Approximate values: calculated results with some random noise added.

In the case of a C_Si-Ga_Si pair in 4H-SiC, the E_bind (> 0 is attractive) for C_Si⁰ + Ga_Si⁰ → (C_Si–Ga_Si)⁰ from approximate DFT-HSE06 is about 0.2 eV.
Result for Mg on Ga's site next to a vacancy of O in β-Ga2O3 (C2/m), approximate DFT-HSE06 level, E_bind (> 0 is attractive) for Fermi energy at the conduction band edge: about -0.3 eV.
Based on approximate DFT-HSE06, the E_bind (> 0 is attractive) for Fermi energy at the valence band edge for a Ga_Al-V_Al pair in theta-Al₂O₃ (remark: v_Al(+2) can rearrange into a lower defect; the host may rearrange around v_Al(+2)) is estimated at -0.76 eV.
Estimated E_bind (> 0 is attractive) for Hf_Al⁺ + La_Al²⁺ → (Hf_Al–La_Al)³⁺ for Hf on Al's site next to La on Al's site in alpha-Al2O3 (R-3c) (remark: Hf_Al–La_Al(+3) may not be converged) (approximate DFT-HSE06): about 0.02 eV.
Going by approximate DFT-HSE06, the E_bind (> 0 is attractive) for P_Si⁺ + V_N⁻ → (P_Si–V_N)⁰ for P on Si's site next to a vacancy of N in beta-Si3N4 (P63/m) (remark: P_Si–v_N can rearrange into a lower defect) should be about 2.76 eV.
The approximate DFT-r2SCAN value of the E_bind (> 0 is attractive) for As_Si⁺ + Fᵢ⁻ → (As_Si–Fᵢ)⁰ for an As_Si-Fᵢ pair in zinc-blende Si₀.₅Ge₀.₅ (chemically ordered alloy) (remark: F_i can rearrange into a lower defect) is 0.85 eV.
The value we adopt for the approximate PBE0 E_bind (> 0 is attractive) for F_O⁺ + Ga_In⁰ → (F_O–Ga_In)⁺ of a F_O-Ga_In pair in c-In₂O₃ is 0.5 eV.
We consider a Li_Ga-Li_Ga pair in beta-Ga₂O₃ (remark: Li_Ga–Li_Ga(-4) may not be converged), for which the approximate DFT-HSE06 E_bind (> 0 is attractive) for Li_Ga²⁻ + Li_Ga²⁻ → (Li_Ga–Li_Ga)⁴⁻ is about -1.5 eV.
Approximate DFT-HSE06 predicts the E_bind (> 0 is attractive) for Fermi energy at the valence band edge for an Al_Sn-V_O pair in rutile SnO₂ (P4₂/mnm, #136) to be 0.98 eV.
According to approximate DFT-r2SCAN, the E_bind (> 0 is attractive) for Cl_O⁺ + V_Zn⁻ → (Cl_O–V_Zn)⁰ for a Cl_O-V_Zn pair in wurtzite ZnO (P6₃mc, #186) equals 1.92 eV.
Here the E_bind (> 0 is attractive) for Fermi energy at mid-gap for a C_Si-Crᵢ pair in diamond cubic Si is given by approximate DFT-HSE06 as -0.37 eV.
System: As on Si's site next to interstitial O in alpha-quartz SiO2 (P3221); functional: approximate DFT-HSE06; E_bind (> 0 is attractive) for As_Si⁺ + Oᵢ⁰ → (As_Si–Oᵢ)⁺: -0.21 eV.
Property: E_bind (> 0 is attractive) for Mg_B⁻ + V_B⁻ → (Mg_B–V_B)²⁻; system: a Mg_B-V_B pair in h-BN (P6₃/mmc, #194) (remark: Mg_B–v_B(-2) may not be converged; Mg_B–v_B can rearrange into a lower defect; v_B can rearrange into a lower defect); approximate DFT-r2SCAN value: 1.45 eV.
Density functional theory with approximate DFT-HSE06 puts the E_bind (> 0 is attractive) for Fermi energy at the conduction band edge for a Sn_Si-Sn_Si pair in α-quartz SiO₂ (P3₂21, #154) at -0.74 eV.
For the E_bind (> 0 is attractive) for Ca_Al⁺ + Ca_Al⁺ → (Ca_Al–Ca_Al)²⁺ for a Ca_Al-Ca_Al pair in alpha-Al₂O₃ (R3̄c, #167) (remark: the host may rearrange around Ca_Al–Ca_Al(+2)), the approximate DFT-r2SCAN value is about 0.02 eV.
